A fitted model's guesses for possibly hypothetical materials (not simulated directly):

With ML-r2SCAN+rVV10, we obtain for amorphous Si70Ca30 oxynitride with 54% N (remark: a learned potential made the glass) a Young's modulus E of 126 GPa. Calculations on ZnCo₂Ge₂ [I4/mmm, #139] with ML-r2SCAN yield an estimated band-gap energy of 0.00 eV. Calculations on CsCl-type RhZn(110) with ML-r2SCAN+rVV10 yield a vacuum work function of 4.94 eV. Calculations on Hf₉Zr₃Mn₁₂Cu₄P₁₆ [Cm, #8] with ML-r2SCAN yield an estimated band-gap energy of 0.00 eV. Calculations on the (110) surface of Mg3ZnS4 [Pmn21] (from the bulk band edges) with ML-HSE06 yield an ionisation energy of 7.15 eV. With ML-HSE06, we obtain for Rb₄Ba₃LuSb₂Cl₁₅ [P1̄, #2] an estimated band-gap energy of 2.26 eV. Calculations on bismuth (0001) deposited on lithium phosphate (110) (lithiophosphate type) with ML-r2SCAN+rVV10 with HSE06 band edges yield a Schottky barrier to the conduction band of 5.10 eV. Calculations on a Cd₀.₇₅Mg₀.₂₅Se/GaAs₀.₁₂₅Sb₀.₈₇₅ heterostructure on a (001) GaAs substrate with ML-HSE06 + spin-orbit coupling (remark: this method failed a lab check) yield a barrier height for holes going from the first layer to the second layer of -1.80 eV. With ML-r2SCAN+rVV10, we obtain for a dilute Pt solute in Sb [R-3m] an enthalpy of dissolution of the solute from its elemental form of 0.11 eV. With ML-r2SCAN+rVV10, we obtain for SrO(100) [Fm3̄m, #225] an ionisation energy of 3.81 eV. With ML-r2SCAN, we obtain for CoB₂ [P6₃/mmc, #194] a bulk modulus B0 of 291 GPa. Calculations on K₂RhAgH₆(0001) [P3̄m1, #164] (from the bulk band edges) with ML-HSE06 yield an ionisation energy of 4.50 eV. Calculations on chromium (110) deposited on vanadium monoboride (111) (CrB type) with ML-r2SCAN+rVV10 (remark: this method failed a lab check) yield an interfacial work of separation of 4.81 J/m2. Calculations on TaSe₃ [C2/m, #12] with ML-r2SCAN+rVV10 (remark: without LO-TO splitting) yield a maximum zone-center phonon frequency (no LO-TO splitting) of 278 cm-1. With ML-r2SCAN, we obtain for amorphous SiO2/HfO2 with an oxide layer of 50% Ca and 50% Zr (remark: a learned potential made the glass; this method failed a lab check; the HfO2 is largely crystalline) a threshold-voltage change (ΔVTH) of -0.494 V. With ML-r2SCAN+U, we obtain for the (111) surface of Cd2NiUO6 [Fm-3m] a surface formation energy of 1.04 J/m2. Calculations on a substitutional Cu impurity at the Ba site (Cu_Ba) in BaSm₂PtO₅ [P4/mbm, #127] with ML-r2SCAN with HSE06 band edges (remark: further charges may be stable; 4f levels left out) yield a charge-state transition level (1−/0) referenced to the VBM of 1.24 eV. Calculations on HfSnBi₃Pt₂ [C2/m, #12] with ML-HSE06 yield an estimated band-gap energy of 0.00 eV. Calculations on Ba₂SeS [R3̄m, #166] with ML-r2SCAN+rVV10 yield a CBM effective mass of 0.44 m₀. Calculations on Hf₂O(AsO₄)₂(001) [C2/m, #12] (from the bulk band edges) with ML-HSE06 yield an ionisation energy of 7.75 eV. Calculations on columbite-type CdNb₂O₆(121) (from the bulk band edges) with ML-r2SCAN yield an ionisation energy of 7.81 eV. With ML-r2SCAN+rVV10, we obtain for La₂KCoBi [P4/mmm, #123] an estimated band-gap energy of 0.00 eV. With ML-r2SCAN, we obtain for Sr₂Mg₃S₅ [Pnnm, #58] an enthalpy of formation of -1.93 eV/atom. Calculations on Y₂SiO₅(101) [Cmcm, #63] with an ML model of the study of adsorption in HSE06+D4 (starting from r2SCAN's structures) yield a F adsorption energy (HSE06+D4) of 0.66 eV.